Estimates for ideal, clean interfaces

Task: estimate the surrogate r²SCAN+rVV10 result for P63/mmc Lu(0001) on I-42d AgAlSe2(101) (remark: this method failed a lab check: work of separation).
Answer: ideal work of separation (W_sep) 2.3 J/m2

Task: estimate the surrogate r²SCAN+rVV10 result for the tetragonal Sr4P2O(101)/trigonal CaZn2As2(0001) interface.
Answer: ideal work of separation (W_sep) 1.09 J/m2

Q: What does surrogate r²SCAN+rVV10 give for the wurtzite-derived Zn2PN3(100)/orthorhombic BaBr2(001) interface?
A: The ideal work of separation (W_sep) is 0.54 J/m2.

Task: estimate the surrogate r²SCAN+rVV10 result for Rh(001) on Al-ended Ta2AlC(0001) (211 MAX structure) (remark: this method has passed no lab check, and failed one on pairs that react).
Answer: separation work 5.67 J/m2

Q: What does surrogate r²SCAN+rVV10 give for the monoclinic Ta2Se3(10-1)/cubic Nb3Al2C(110) interface?
A: The ideal work of separation (W_sep) is 1.58 J/m2.

Q: What does surrogate r²SCAN+rVV10 give for the cubic LaMg(110)/tetragonal MnIr(110) interface?
A: The ideal work of separation (W_sep) is 3.16 J/m2.

Task: estimate the surrogate r²SCAN+rVV10 result for the fcc Pd(100)/orthorhombic TiSi(210) interface.
Answer: ideal work of separation (W_sep) 4.18 J/m2

Q: What does surrogate r²SCAN+rVV10 give for the hexagonal LaZn5(0001)/tetragonal V5Si3(110) interface?
A: The ideal work of separation (W_sep) is 3.38 J/m2.

Q: What does surrogate r²SCAN+rVV10 give for the cubic PbSe(100)/orthorhombic BaCl2(100) interface?
A: The ideal work of separation (W_sep) is 0.28 J/m2.

Task: estimate the surrogate r²SCAN+rVV10 result for the orthorhombic Mo2C(101)/rhombohedral Pt2Te3(0001) interface.
Answer: ideal work of separation (W_sep) 2.07 J/m2

Q: What does surrogate r²SCAN+rVV10 give for the cubic LuRh2(110)/CaCu5-type ThIr5(10-10) interface?
A: The ideal work of separation (W_sep) is 3.99 J/m2.

Task: estimate the surrogate r²SCAN+rVV10 result for the tetragonal TiAl3(001)/orthorhombic Ag2GeO3(001) interface (remark: this method failed a lab check: work of separation).
Answer: ideal work of separation (W_sep) 2.96 J/m2

Task: estimate the surrogate r²SCAN+rVV10 result for P63/mmc La(0001) on Fm-3m Ir(110).
Answer: ideal work of separation (W_sep) 4.81 J/m2

Task: estimate the surrogate r²SCAN+rVV10 result for the hexagonal Pd2Ge(11-21)/hexagonal MoS2(0001) interface (remark: this method failed a lab check: work of separation).
Answer: ideal work of separation (W_sep) 0.65 J/m2

Q: What does surrogate r²SCAN+rVV10 give for P21/m Ta2Se3(10-1) on Fm-3m Th(100)?
A: The ideal work of separation (W_sep) is 1.66 J/m2.

Q: What does surrogate r²SCAN+rVV10 give for Pm-3m Sr3SnO(100) on P4/nmm HfSiS(001)?
A: The ideal work of separation (W_sep) is 1.32 J/m2.

Task: estimate the surrogate r²SCAN+rVV10 result for the A15 Nb3Te(110)/TaN(11-20) [P-62m] interface.
Answer: ideal work of separation (W_sep) 3.97 J/m2

Task: estimate the surrogate r²SCAN+rVV10 result for the tetragonal KAgO(101)/trigonal Ag2BaS2(0001) interface.
Answer: ideal work of separation (W_sep) 0.67 J/m2

Q: What does surrogate r²SCAN+rVV10 give for the cubic RuSi(100)/tetragonal LaOF(001) interface?
A: The ideal work of separation (W_sep) is 0.97 J/m2.

Q: What does surrogate r²SCAN+rVV10 give for the cubic TiRu(111)/bcc W(110) interface?
A: The ideal work of separation (W_sep) is 4.95 J/m2.

Task: estimate the surrogate r²SCAN+rVV10 result for the tetragonal Nb3Si(100)/fcc Cu(110) interface.
Answer: ideal work of separation (W_sep) 3.69 J/m2

Task: estimate the surrogate r²SCAN+rVV10 result for P42/mnm IrO2(110) on F-43m BP(110) (remark: this method failed a lab check: work of separation).
Answer: ideal work of separation (W_sep) 2.23 J/m2

Task: estimate the surrogate r²SCAN+rVV10 result for the tetragonal CdZnTe2(001) [zincblende (100)]/tetragonal InGaSb2(100) [zincblende (110)] interface.
Answer: ideal work of separation (W_sep) 0.49 J/m2

Q: What does surrogate r²SCAN+rVV10 give for the pyrite-type PdSb2(111)/trigonal SrMg2Sb2(0001) interface (remark: this method failed a lab check: work of separation)?
A: The ideal work of separation (W_sep) is 1.58 J/m2.